Machine-learning estimates, not calculations

Calculations on Li on Hf's site next to a vacancy of O in HfO2 [Pca21] with surrogate HSE06 yield an energy gain upon Li_Hf(-3) + v_O(-2) → Li_Hf–v_O(-5) of -0.54 eV.